Machine-learning estimates, not calculations

1. hexagonal Mg(0001)/rhombohedral BiFeO3(11-20) junction: surrogate r2SCAN+rVV10 (remark: this method failed a lab check: work of separation) W_sep 2.63 J m⁻²